Estimates, from a fitted model

# ML-estimated thermal conductivity [W/(m K)]
TmLiO$_2$ is 5.2
trigonal HgZrSe$_2$ [P$\bar{3}$m1] is 1.47
Al$_3$S$_8$ is 2.62
NaAsI$_3$Br is 0.389
ZnRb$_2$Ge$_3$Se$_8$ is 0.71
Ba$_{0.04}$Pb$_{0.96}$F$_2$ is 1.06
Cs3AlO3 is 0.79
RbO$_{1.7204}$Te$_{0.1496}$ is 0.82